formula & method & remark & Schottky barrier height for electrons [eV] \\
\hline
hexagonal Cd(0001) contact to tetragonal Si₃Ge(112) [diamond structure (110)] & ML-r²SCAN+rVV10 with HSE06 band edges & this method failed a lab check & 0.58 \\
cubic RuAl(100) contact to tetragonal Sr₂TiO₄(001) & ML-r²SCAN+rVV10 with HSE06 band edges & this method failed a lab check & 0.48 \\
cubic YPt₂(111) contact to rhombohedral InGaZnO₄(112̄0) & ML-r²SCAN+rVV10 with HSE06 band edges & this method failed a lab check & -0.08 \\
hexagonal Lu(101̄1) contact to tetragonal InGaSb₂(112) [zincblende (110)] & ML-r²SCAN+rVV10 with HSE06 band edges & this method failed a lab check & -0.06 \\
I4/mcm Mo2B(101) on I-42d CuAlS2(110) & ML-r²SCAN+rVV10 with HSE06 band edges & this method failed a lab check & 1.52 \\
cubic K(100) contact to cubic NaBr(100) & ML-r²SCAN+rVV10 with HSE06 band edges & this method failed a lab check & 0.27 \\
Pmmn Cu3Al(100) on Cmc21 SrBi2Ta2O9(110) & ML-r²SCAN+rVV10 with HSE06 band edges & this method failed a lab check & 0.31 \\
cubic SrTl(110) contact to orthorhombic ScAlN₂(100) [wurtzite (11-20)] & ML-r²SCAN+rVV10 with HSE06 band edges & this method failed a lab check & 1.97 \\